Estimated by a model fitted to DFT

Task: estimate the ML-r2SCAN+rVV10 result for Fm-3m PbSe(100) on I4/mmm Sr4As2O(001).
Answer: work of interfacial separation 0.79 J m⁻²

Task: estimate the ML-r2SCAN+rVV10 result for BaTiF₆ (112̄0)/Ag₂GeS₃ (100).
Answer: work of interfacial separation 0.18 J m⁻²

Q: What does ML-r2SCAN+rVV10 give for LaH₂ (111)/PtSi (100)?
A: The work of interfacial separation is 2.71 J m⁻².

Q: What does ML-r2SCAN+rVV10 give for MgBe₂N₂ (101̄1)/HfSe₃ (001)?
A: The work of interfacial separation is 0.63 J m⁻².

Q: What does ML-r2SCAN+rVV10 give for LaH₂ (111)/TaSe₃ (102̄)?
A: The work of interfacial separation is 1.72 J m⁻².

Task: estimate the ML-r2SCAN+rVV10 result for AlB₂ (0001)/B₆P (101̄1) (remark: this method failed a lab check: work of separation).
Answer: work of interfacial separation 3.28 J m⁻²

Q: What does ML-r2SCAN+rVV10 give for Sr₂Nb₂O₇ (010)/NaCl (100)?
A: The work of interfacial separation is 0.59 J m⁻².

Task: estimate the ML-r2SCAN+rVV10 result for P6/mmm HfB2(11-20) on Fm-3m Al(111).
Answer: work of interfacial separation 3.14 J m⁻²

Task: estimate the ML-r2SCAN+rVV10 result for Dy (101̄1)/hexagonal NbN (101̄0).
Answer: work of interfacial separation 3.41 J m⁻²

Task: estimate the ML-r2SCAN+rVV10 result for Pb (100)/Ag₂BaGeS₄ (001) (remark: this method failed a lab check: work of separation).
Answer: work of interfacial separation 0.53 J m⁻²

Q: What does ML-r2SCAN+rVV10 give for AlB2-type YSi₂ (112̄0)/ZrNi₃ (101̄0)?
A: The work of interfacial separation is 3.32 J m⁻².

Task: estimate the ML-r2SCAN+rVV10 result for CuInS₂ (101)/Ba₄Ta₂O₉ (0001).
Answer: work of interfacial separation 0.6 J m⁻²

Q: What does ML-r2SCAN+rVV10 give for Fm-3m MnSe(100) on Pm-3m TlCl(100)?
A: The work of interfacial separation is 0.35 J m⁻².

Task: estimate the ML-r2SCAN+rVV10 result for Pnma SnSe(100) on P42/mnm TiO2(101).
Answer: work of interfacial separation 0.43 J m⁻²

Task: estimate the ML-r2SCAN+rVV10 result for Ru₂Si (001)/FeAs₂ (001) (remark: this method failed a lab check: work of separation).
Answer: work of interfacial separation 3.25 J m⁻²

Task: estimate the ML-r2SCAN+rVV10 result for CrB₄ (101)/CuBSe₂ (101) (remark: this method failed a lab check: work of separation).
Answer: work of interfacial separation 1.76 J m⁻²